# Learned estimates of DFT results for known or invented materials

C6H16Ag2Br4Se2 in P2_1/c
functional: ML-r²SCAN+rVV10
valence-band hole effective mass: 3.6 m_0

CsAgCu2Cl4 in I222
functional: ML-r²SCAN+rVV10
valence-band hole effective mass: 1.77 m_0